ML-r2SCAN predicts that Si at infinite dilution in zinc (Zn) in Fm-3m has a ΔH_sol (elemental solute reference) of 0.87 eV. ML-r2SCAN+rVV10 with HSE06 band edges predicts that a BaCl2(100)/MgTe(0001)A heterostructure has a VBO (BaCl2 − MgTe) of -2.79 eV. ML-r2SCAN+rVV10 gives Cs3La4Al3Te2S13 in Cc a rigidity modulus of 14.9 GPa. ML-r2SCAN gives crystalline MoZrN2/amorphous HfSiO4 (remark: a learned potential made the glass; this method failed a lab check) an effective work function of 3.83 eV.